# Machine-learning estimates

When the ZnSe₀.₆₈₇₅S₀.₃₁₂₅/AlAs heterojunction on a (001) GaSb substrate is calculated with ML-HSE06 with spin–orbit coupling (remark: this method failed a lab check), the band offset CBM(AlAs) − CBM(ZnS₀.₃₁₂₅Se₀.₆₈₇₅) is 0.25 eV.
We ran ML-HSE06 with spin–orbit coupling on the Al₀.₆₂₅In₀.₃₇₅As/GaAs heterojunction on a (110) GaP substrate (remark: this method failed a lab check) and found that its band offset CBM(GaAs) − CBM(In₀.₃₇₅Al₀.₆₂₅As) is 0.40 eV.
We ran ML-HSE06 with spin–orbit coupling on the In₀.₁₈₇₅Al₀.₆₈₇₅Ga₀.₁₂₅As₀.₃₁₂₅P₀.₆₈₇₅/Ga₀.₃₇₅Al₀.₆₂₅As heterojunction on a (001) InP substrate (remark: this method failed a lab check) and found that its band offset CBM(Al₀.₆₂₅Ga₀.₃₇₅As) − CBM(In₀.₁₈₇₅Al₀.₆₈₇₅Ga₀.₁₂₅As₀.₃₁₂₅P₀.₆₈₇₅) is 0.23 eV.
We ran ML-HSE06 with spin–orbit coupling on InAs0.75P0.25/In0.4375Al0.4375Ga0.125As0.875P0.125 on InP(001) (remark: this method failed a lab check) and found that its band offset CBM(In₀.₄₃₇₅Al₀.₄₃₇₅Ga₀.₁₂₅As₀.₈₇₅P₀.₁₂₅) − CBM(InAs₀.₇₅P₀.₂₅) is 0.55 eV.
We ran ML-HSE06 with spin–orbit coupling on the AlAs₀.₅P₀.₂₅Sb₀.₂₅/Al₀.₂₅In₀.₇₅P heterojunction on a (001) AlP substrate (remark: this method failed a lab check) and found that its band offset CBM(In₀.₇₅Al₀.₂₅P) − CBM(AlAs₀.₅P₀.₂₅Sb₀.₂₅) is 0.28 eV.
We ran ML-HSE06 with spin–orbit coupling on Ge/Si0.78125Ge0.21875 on Ge(110) (remark: this method failed a lab check) and found that its band offset CBM(Si₀.₇₈₁₂₅Ge₀.₂₁₈₇₅) − CBM(Ge) is -0.33 eV.
When the InSb₀.₀₆₂₅As₀.₉₃₇₅/In₀.₀₆₂₅Ga₀.₉₃₇₅As₀.₃₁₂₅Sb₀.₆₈₇₅ heterojunction on a (001) GaSb substrate is calculated with ML-HSE06 with spin–orbit coupling (remark: this method failed a lab check), the band offset CBM(In₀.₀₆₂₅Ga₀.₉₃₇₅As₀.₃₁₂₅Sb₀.₆₈₇₅) − CBM(InAs₀.₉₃₇₅Sb₀.₀₆₂₅) is 0.52 eV.
We ran ML-HSE06 with spin–orbit coupling on the In₀.₂₅Al₀.₃₁₂₅Ga₀.₄₃₇₅N/Al₀.₉₃₇₅In₀.₀₆₂₅N heterojunction on a (0001) AlN substrate (remark: this method failed a lab check) and found that its band offset CBM(In₀.₀₆₂₅Al₀.₉₃₇₅N) − CBM(In₀.₂₅Al₀.₃₁₂₅Ga₀.₄₃₇₅N) is 1.37 eV.